Estimates for ideal, clean interfaces

{"compound": "Rh₂P(111) (Fm3̄m) covered by Ti₂N(110) (P4₂/mnm)", "method": "surrogate r2SCAN+rVV10", "work of separation [J/m²]": 4.4}
{"compound": "TaTe₂(201̄) (C2/m) covered by TbMg(100) (Pm3̄m)", "method": "surrogate r2SCAN+rVV10", "work of separation [J/m²]": 2}
{"compound": "Tl(0001)/Mo₅Si₃(101) interface", "method": "surrogate r2SCAN+rVV10", "remark": "this method has passed no lab check, and failed one on pairs that react", "work of separation [J/m²]": 1.7}
{"compound": "SrBi₂Ta₂O₉(100) (Cmc2₁) covered by NiAl(110) (Pm3̄m)", "method": "surrogate r2SCAN+rVV10", "remark": "this method failed a lab check: work of separation", "work of separation [J/m²]": 1.9}
{"compound": "Pm-3m K3AuO(110) on R-3m RbYS2(10-14)", "method": "surrogate r2SCAN+rVV10", "work of separation [J/m²]": 0.3}
{"compound": "CaSb₂O₆(112̄0) (P3̄1m) covered by Ru(101̄0) (P6₃/mmc)", "method": "surrogate r2SCAN+rVV10", "remark": "this method failed a lab check: work of separation", "work of separation [J/m²]": 2.8}
{"compound": "K₂Pt(111) (Fm3̄m) covered by PdCu₃(110) (Pm3̄m)", "method": "surrogate r2SCAN+rVV10", "remark": "this method failed a lab check: work of separation", "work of separation [J/m²]": 1.5}
{"compound": "BaO(100) (Fm3̄m) covered by Cr₃C(001) (Pnma)", "method": "surrogate r2SCAN+rVV10", "remark": "this method failed a lab check: work of separation", "work of separation [J/m²]": 1.5}
{"compound": "BaNb₄O₆(001) (P4/mmm) covered by Ni₃Si(111) (Pm3̄m)", "method": "surrogate r2SCAN+rVV10", "work of separation [J/m²]": 1.6}
{"compound": "PbI₂(0001) (P6₃mc) [4H polytype] covered by Al₂O₃(011̄2) (R3̄c)", "method": "surrogate r2SCAN+rVV10", "work of separation [J/m²]": 0.3}
{"compound": "Pt₃Sn(111)/LiTaO₃(101̄0) interface", "method": "surrogate r2SCAN+rVV10", "remark": "this method failed a lab check: a work of adhesion's change between two substrates", "work of separation [J/m²]": 1}
{"compound": "Li(110) (Im3̄m) covered by Ta₂Si(112) (I4/mcm)", "method": "surrogate r2SCAN+rVV10", "work of separation [J/m²]": 2.2}
{"compound": "Nb₅Si₃(101) (I4/mcm) covered by Au(111) (Fm3̄m)", "method": "surrogate r2SCAN+rVV10", "work of separation [J/m²]": 3.1}
{"compound": "AgMg(110)/NiSi₂(111) interface", "method": "surrogate r2SCAN+rVV10", "remark": "this method has passed no lab check, and failed one on pairs that react", "work of separation [J/m²]": 2.1}
{"compound": "DyH₂(111) (Fm3̄m) covered by Pd₃Sn(111) (Pm3̄m)", "method": "surrogate r2SCAN+rVV10", "work of separation [J/m²]": 2.3}
{"compound": "B(011̄2) (R3̄m) covered by MoO₂(001) (P4₂/mnm)", "method": "surrogate r2SCAN+rVV10", "remark": "this method failed a lab check: work of separation", "work of separation [J/m²]": 4}
{"compound": "Ta₃Al₂C(110) (P4₁32) covered by ScPt₃(100) (Pm3̄m)", "method": "surrogate r2SCAN+rVV10", "work of separation [J/m²]": 4.8}
{"compound": "Cr₃C(011) (Pnma) covered by Mn₂Au(103) (I4/mmm)", "method": "surrogate r2SCAN+rVV10", "work of separation [J/m²]": 3.9}
{"compound": "LiGa(111) (Fd3̄m) covered by Ag(111) (Fm3̄m)", "method": "surrogate r2SCAN+rVV10", "work of separation [J/m²]": 1.3}
{"compound": "K₂PdCl₄(201) (P4/mmm) covered by BaTe₂(112) (I4/mcm)", "method": "surrogate r2SCAN+rVV10", "work of separation [J/m²]": 0.3}
{"compound": "PbS(100) (Fm3̄m) covered by Co(111) (Fm3̄m)", "method": "surrogate r2SCAN+rVV10", "remark": "this method failed a lab check: work of separation", "work of separation [J/m²]": 1.9}
{"compound": "Rh(111) on CaO(001) (rock salt structure)", "method": "surrogate r2SCAN+rVV10", "remark": "this method failed a lab check: a work of adhesion's change between two substrates", "work of separation [J/m²]": 1.2}
{"compound": "OsP₂(010) (Pnnm) covered by 4H SiC(0001)A", "method": "surrogate r2SCAN+rVV10", "work of separation [J/m²]": 3.8}
{"compound": "LaRhO₃(110) (Pnma) covered by Ga₂O₃(011̄2) (R3̄c)", "method": "surrogate r2SCAN+rVV10", "work of separation [J/m²]": 2.1}